Estimated by a model fitted to DFT

We ran ML-estimated HSE06 on the Nb(Hf)-Ti(Hf) associate in zircon-type hafnium silicate (remark: shallow levels aren't counted) and found that its (2-/-) charge transition level above the VBM is 5.45 eV.